ML-r2SCAN meta-GGA gives Cu1 Hf1 Zr1 (Cmcm, #63) an absorptive part of the interband relative permittivity at 0.75 eV of 50.3.

ML-r2SCAN meta-GGA gives La2 Sc1 Si6 Zr1 (P4mm, #99) an absorptive part of the interband relative permittivity at 0.75 eV of 42.3.

ML-r2SCAN meta-GGA predicts that Y1 Zn8 Zr3 (P3m1, #156) has an absorptive part of the interband relative permittivity at 0.75 eV of 57.

ML-r2SCAN meta-GGA predicts that LaAu2Ga3 (P6/mmm) has an absorptive part of the interband relative permittivity at 0.75 eV of 35.1.

ML-r2SCAN meta-GGA gives Cu1 Sm1 Sn1 (P63/mmc, #194) an absorptive part of the interband relative permittivity at 0.75 eV of 22.4.

ML-r2SCAN meta-GGA predicts that Ba1 Cu1 Zn1 (Pnma, #62) has an absorptive part of the interband relative permittivity at 0.75 eV of 43.1.

ML-r2SCAN meta-GGA gives Zr4N3Se (P63/mmc) an absorptive part of the interband relative permittivity at 0.75 eV of 54.

ML-r2SCAN meta-GGA predicts that Al2 Co1 Cu2 Hf2 Pt1 (P1, #1) has an absorptive part of the interband relative permittivity at 0.75 eV of 36.9.

ML-r2SCAN meta-GGA predicts that Hf2 Rh2 Zr3 (C2/m, #12) has an absorptive part of the interband relative permittivity at 0.75 eV of 58.

ML-r2SCAN meta-GGA gives C2 S1 Zr4 (R-3m, #166) an absorptive part of the interband relative permittivity at 0.75 eV of 39.9.

ML-r2SCAN meta-GGA gives Hf1 P1 Sb1 Zr1 (P-3m1, #164) an absorptive part of the interband relative permittivity at 0.75 eV of 41.7.

ML-r2SCAN meta-GGA gives Al2 Mg1 Pt9 (P4/mmm, #123) an absorptive part of the interband relative permittivity at 0.75 eV of 31.7.